Output of a DFT surrogate for real and hypothetical materials (not simulated directly):

[ML-DFT (r2SCAN)] ordered Zr0.25Ti0.75Si (space group Pm): cohesive energy = 5.60 eV/atom